# Values estimated by a neural network for materials that may not exist

When non-crystalline Ga₁₁In₄Te₈₅ is calculated with ML-r2SCAN with HSE06's shift (remark: a learned potential made the glass; this method failed a lab check), the predicted Eg (Tauc) is 0.60 eV.

We ran ML-r2SCAN with HSE06's shift on amorphous Si62Y38 oxynitride with 54% N (remark: a learned potential made the glass; this method failed a lab check) and found that its predicted Eg (Tauc) is 4.36 eV.